Estimated by a model fitted to DFT

| Compound | Method | Remark | Work of separation W_sep [J m⁻²] |
|---|---|---|---|
| Ni3Ge(110) (Pm-3m)/PtS2(0001) (P-3m1) | estimated r2SCAN+rVV10 | this method failed a lab check: work of separation | 2.2 |
| Rb2Se3(110) (Cmc21)/YF3(101) (Pnma) | estimated r2SCAN+rVV10 | - | 0.5 |
| Zr3O(0001) (R-3c)/BaNbO3(111) (Pm-3m) | estimated r2SCAN+rVV10 | - | 2.7 |
| SrCl2(110) (Fm-3m)/LaVO4(001) (P21/c) | estimated r2SCAN+rVV10 | - | 0.7 |
| R-3m RbSmO2(10-14) on Ama2 Sr2GeSe4(100) | estimated r2SCAN+rVV10 | - | 0.6 |
| P4/mmm MnPd(001) on Cmcm CrB(111) | estimated r2SCAN+rVV10 | - | 3.9 |
| KBr(100) (Fm-3m)/Bi12SiO20(100) (I23) | estimated r2SCAN+rVV10 | - | 0.4 |
| Zr(10-11) (P63/mmc)/PrScO3(001) (Pnma) | estimated r2SCAN+rVV10 | this method failed a lab check: work of separation | 2.2 |
| Pm-3m TbHg(100) on Fd-3m ZnAl2S4(100) | estimated r2SCAN+rVV10 | this method failed a lab check: work of separation | 3 |
| Pt(100) (Fm-3m)/Tb2O2Te(103) (I4/mmm) | estimated r2SCAN+rVV10 | this method failed a lab check: work of separation | 2.2 |
| MnSb(10-10) (P63/mmc)/YNi2(110) (Fd-3m) | estimated r2SCAN+rVV10 | - | 2.7 |
| Zr5Al3C(10-10) (P63/mcm)/InGaP2(112) (P-4m2) [zincblende (110)] | estimated r2SCAN+rVV10 | this method failed a lab check: work of separation | 2.3 |
| Al(001) on a Ta2C(01−12) substrate | estimated r2SCAN+rVV10 | this method has passed no lab check, and failed one on pairs that react | 3.3 |
| Fd-3m YPt2(100) on Pm-3m NbRh3(110) | estimated r2SCAN+rVV10 | - | 3.8 |
| P21/m Nb2Se3(10-1) on R-3c AlF3(11-20) | estimated r2SCAN+rVV10 | this method failed a lab check: work of separation | 0.4 |
| BaSe3(100) (P-421m)/CdS(0001)B (P63mc) | estimated r2SCAN+rVV10 | - | 0.6 |